Q: What does ML-r2SCAN with HSE06 band edges give for a N<sub>C</sub> center in orthorhombic LiB<sub>13</sub>C<sub>2</sub> [Imma] (remark: further charges may be stable)?
A: The charge-state transition level (−1/0) referenced to the VBM is 1.95 eV.

Task: estimate the ML-r2SCAN+rVV10 with HSE06 band edges result for a P<sub>S</sub> center in monoclinic ordered KMg<sub>3</sub>AsSe<sub>1.5</sub>S<sub>3.5</sub> [Cm] (remark: further charges may be stable).
Answer: charge-state transition level (−1/0) referenced to the VBM 1.01 eV